Machine-learning estimates, not calculations

formula & theory & remark & ideal work of separation [J m-2] \\
\hline
rhombohedral RbSmO₂ (10-14) covered by tetragonal Cu₂ZnGeS₄ (001) & ML-r2SCAN+rVV10 & - & 0.87 \\
orthorhombic CaNb₂O₄ (010) covered by hexagonal Ti (0001) & ML-r2SCAN+rVV10 & this method failed a lab check: work of separation & 1.28 \\
hexagonal CuAlO₂ (11-20) covered by rhombohedral Zr₃O (0001) & ML-r2SCAN+rVV10 & this method failed a lab check: work of separation & 2.27 \\
cubic CsF (100) covered by hexagonal WN (10-12) & ML-r2SCAN+rVV10 & this method failed a lab check: work of separation & 0.96 \\
tetragonal Ag₂ZnSnS₄ (103) covered by orthorhombic ScGe (111) & ML-r2SCAN+rVV10 & this method failed a lab check: work of separation & 1.58 \\
orthorhombic Ag₂SO₄ (001) covered by trigonal SrMg₂As₂ (0001) & ML-r2SCAN+rVV10 & - & 1.36 \\
tetragonal TaNi₂ (110) covered by hexagonal Hf₅Ge₃ (0001) & ML-r2SCAN+rVV10 & - & 4.08 \\
P-3m1 Er2O2Se(0001) on P-3m1 Pr2O3(0001) & ML-r2SCAN+rVV10 & - & 2.7 \\
Ce (001)–B-ended AlB₂ (0001) interface & ML-r2SCAN+rVV10 & this method has passed no lab check, and failed one on pairs that react & 3.86 \\
cubic ScS (100) covered by hexagonal Pd₂Si (11-21) & ML-r2SCAN+rVV10 & - & 1.65 \\
P63/mmc Lu(10-11) on Pm-3m TiRu(110) & ML-r2SCAN+rVV10 & - & 3.62 \\
RuAl(110) on TiSi(001) (FeB structure) & ML-r2SCAN+rVV10 & this method has passed no lab check, and failed one on pairs that react & 3.8 \\
tetragonal YPO₄ (110) covered by cubic LaPd₃ (100) & ML-r2SCAN+rVV10 & this method failed a lab check: work of separation & 0.9 \\
orthorhombic VB (010) covered by cubic Cr (100) & ML-r2SCAN+rVV10 & - & 6.68 \\
Fm-3m ScSe(100) on Fd-3m YIr2(100) & ML-r2SCAN+rVV10 & - & 2.35 \\
tetragonal Ba₄As₂O (001) covered by rhombohedral Y₂C (10-14) & ML-r2SCAN+rVV10 & this method failed a lab check: work of separation & 0.77 \\
cubic MgSc₂S₄ (110) covered by cubic YZn (110) & ML-r2SCAN+rVV10 & this method failed a lab check: work of separation & 1.42 \\
tetragonal AgAlSe₂ (110) covered by rhombohedral Ni₃C (01-12) & ML-r2SCAN+rVV10 & this method failed a lab check: work of separation & 2.05 \\
Pm-3m SmRh(100) on Cmcm ScGe2(021) & ML-r2SCAN+rVV10 & - & 3.58 \\
tetragonal Sn (110) covered by rhombohedral Bi (01-12) & ML-r2SCAN+rVV10 & - & 0.84 \\
R-3m Bi2Se3(0001) on Pnma BaCu2Se2(101) & ML-r2SCAN+rVV10 & - & 0.38 \\
orthorhombic BaZnF₄ (010) covered by cubic Na (100) & ML-r2SCAN+rVV10 & this method failed a lab check: work of separation & 0.52 \\
cubic Rb₂O (111) covered by hexagonal Sc₅Ge₃ (0001) & ML-r2SCAN+rVV10 & this method failed a lab check: work of separation & 1.74 \\
cubic NdHg (110) covered by hexagonal NbN (10-10) & ML-r2SCAN+rVV10 & - & 2.23 \\
cubic Pd (100) covered by hexagonal NbN (10-10) & ML-r2SCAN+rVV10 & - & 2.62 \\
I4/mmm Gd2BiO2(001) on Im-3m Nb(100) & ML-r2SCAN+rVV10 & - & 3.22 \\
P6/mmm YGa2(0001) on R-3m Ti8C5(0001) & ML-r2SCAN+rVV10 & - & 3.88 \\
HfO₂ (001) [Pbca] covered by trigonal CdAs₂O₆ (10-12) & ML-r2SCAN+rVV10 & - & 1.4 \\
cubic Ge (110) covered by orthorhombic PbBr₂ (100) & ML-r2SCAN+rVV10 & - & 0.52 \\
orthorhombic Te₂SO₇ (110) covered by orthorhombic HfSi₂ (001) & ML-r2SCAN+rVV10 & this method failed a lab check: work of separation & 1.5 \\
Sb (0001)–RuSi (110) interface & ML-r2SCAN+rVV10 & this method has passed no lab check, and failed one on pairs that react & 1.12 \\
orthorhombic FeSe₂ (001) covered by cubic HfRu (111) & ML-r2SCAN+rVV10 & this method failed a lab check: work of separation & 3.01 \\